A fitted model's guesses for real and hypothetical materials (not simulated directly):

ML-HSE06 run on ErCrWO6 (space group P-31c) finished: electronic polarisability = 14.0 Å³ per formula unit
ML-HSE06 run on SrYCuTe₂S (space group Cmcm) finished: electronic polarisability = 25.7 Å³ per formula unit
ML-HSE06 run on LaNp3O9 (space group C2/m) finished: electronic polarisability = 25.6 Å³ per formula unit
ML-HSE06 run on SrLa3NO8 (space group Cmcm) finished: electronic polarisability = 21.0 Å³ per formula unit
ML-HSE06 run on TlPtS3 (space group C2/m) finished: electronic polarisability = 21.6 Å³ per formula unit
ML-r2SCAN run on AgGdZrS4 (space group Imma) finished: electronic polarisability = 27.0 Å³ per formula unit
ML-r²SCAN and PBEsol+U run on MnGe₂S₄ (space group Pnma) finished: electronic polarisability = 27.3 Å³ per formula unit
ML-HSE06 run on YGaCF2 (space group P-62m) finished: electronic polarisability = 8.5 Å³ per formula unit
ML-r2SCAN run on Sc₅O₆(BO₃) (space group Cmc2₁) finished: electronic polarisability = 20.4 Å³ per formula unit
ML-r2SCAN run on Ag₃SbSe₃ (space group R3c) finished: electronic polarisability = 30.8 Å³ per formula unit
ML-HSE06 run on CsZnCl₃ (space group Pnma) finished: electronic polarisability = 12.6 Å³ per formula unit
ML-HSE06 run on ZnCoSi₂O₆ (space group C2/c) finished: electronic polarisability = 10.6 Å³ per formula unit
ML-HSE06 run on Ba₆Mg₂Ge₂Sb₇ (space group P2₁/c) finished: electronic polarisability = 85 Å³ per formula unit
ML-HSE06 run on AgY₅Se₈ (space group F4̄3m) finished: electronic polarisability = 60.7 Å³ per formula unit
ML-HSE06 run on CdZnGa₃As₃S₂ (space group Cmc2₁) finished: electronic polarisability = 36.7 Å³ per formula unit
ML-HSE06 run on C₁₂H₁₉N₅O₂ (space group P1̄) finished: electronic polarisability = 28.1 Å³ per formula unit
ML-r²SCAN+U and HSE06 run on Sm₇Mo₇O₃₀ (space group R3̄) finished: electronic polarisability = 62.1 Å³ per formula unit
ML-HSE06 run on NaLiAl₂Te₄ (space group I4̄) finished: electronic polarisability = 34.9 Å³ per formula unit
ML-r2SCAN run on LuWS₄Cl (space group P1̄) finished: electronic polarisability = 24.3 Å³ per formula unit
ML-r2SCAN run on Ca30CdZnO32 (space group P4/mmm) finished: electronic polarisability = 82 Å³ per formula unit
ML-r²SCAN and r²SCAN+rVV10 run on Ca4Ti3O10 (space group Pbca) finished: electronic polarisability = 26.5 Å³ per formula unit
ML-r²SCAN and r²SCAN+rVV10 run on MgCa₃Te₄ (space group Pmn2₁) finished: electronic polarisability = 39.4 Å³ per formula unit
ML-r2SCAN run on SrAl₂S₄ (space group Cc) finished: electronic polarisability = 20.7 Å³ per formula unit
ML-HSE06 run on AsIrO₄ (space group Pnma) finished: electronic polarisability = 9.0 Å³ per formula unit
ML-HSE06 run on CuGeIrS₄ (space group Imma) finished: electronic polarisability = 21.5 Å³ per formula unit
ML-r²SCAN and r²SCAN+rVV10 run on SePo2 (space group P1) finished: electronic polarisability = 20.2 Å³ per formula unit
ML-HSE06 run on SrZr(SO₄)₃ (space group R3c) finished: electronic polarisability = 21.1 Å³ per formula unit
ML-r²SCAN+U and HSE06 run on MnGeTeO₆ (space group P321) finished: electronic polarisability = 11.4 Å³ per formula unit
ML-HSE06 run on NiInW₂O₈ (space group P1) finished: electronic polarisability = 19.4 Å³ per formula unit
ML-r2SCAN run on ZnRh₂Se₄ (space group Fd3̄m) finished: electronic polarisability = 28.2 Å³ per formula unit
ML-r2SCAN run on Y₂HfTe₅ (space group Pnma) finished: electronic polarisability = 43.7 Å³ per formula unit
ML-r2SCAN run on KNaV₂O₆ (space group C2/c) finished: electronic polarisability = 14.9 Å³ per formula unit